Values estimated by a neural network for materials that may not exist.

Calculations on a-As₂₃Mg₄Sb₂₅Se₄₈ with ML-r2SCAN+rVV10 (remark: a learned potential made the glass) yield a Young modulus of 20.5 GPa.

With ML-r2SCAN+rVV10, we obtain for a-Si₀.₅₃Ti₀.₄B₀.₀₇O₁.₉₆₅ (remark: a learned potential made the glass) a Young modulus of 65 GPa.

Calculations on amorphous Ni30Hf46Cu13P11 with ML-DFT (r2SCAN) (remark: a learned potential made the glass; the modulus is about 15% above a fully relaxed glass's) yield a Young modulus of 112 GPa.

Calculations on amorphous Ba56Ti44 oxide with ML-r2SCAN+rVV10 (remark: a learned potential made the glass) yield a Young modulus of 53 GPa.

Calculations on a-Sn₀.₇₃P₀.₁₆Mg₀.₁₁O₁.₉₇ with ML-r2SCAN+rVV10 (remark: a learned potential made the glass) yield a Young modulus of 109 GPa.

With ML-r2SCAN+rVV10, we obtain for amorphous In41H22N37 at 2.561 g/cm³ (remark: a learned potential made the glass) a Young modulus of 133 GPa.

With ML-r2SCAN+rVV10, we obtain for a-Hf₀.₇B₀.₁₅Si₀.₁₅OxNy (N/(N+O) = 0.43) (remark: a learned potential made the glass) a Young modulus of 148 GPa.

With ML-r2SCAN+rVV10, we obtain for a-Sb₄₇Se₄₂Sn₁₁ (remark: a learned potential made the glass) a Young modulus of 25.3 GPa.

Calculations on a-Al₀.₇₁Mg₀.₁₈P₀.₁₁O₁.₅₂ with ML-r2SCAN+rVV10 (remark: a learned potential made the glass) yield a Young modulus of 131 GPa.

With ML-DFT (r2SCAN), we obtain for amorphous B₂₆Mo₂₃Zn₁₄Zr₃₇ alloy (remark: a learned potential made the glass; the modulus is about 15% above a fully relaxed glass's) a Young modulus of 134 GPa.

With ML-r2SCAN+rVV10, we obtain for a-Si₀.₈₇Ca₀.₁₃OxNy (N/(N+O) = 0.17) (remark: a learned potential made the glass) a Young modulus of 88 GPa.

Calculations on amorphous Al₁₁Co₇Fe₇₃P₉ alloy with ML-DFT (r2SCAN) (remark: a learned potential made the glass; the modulus is about 15% above a fully relaxed glass's) yield a Young modulus of 144 GPa.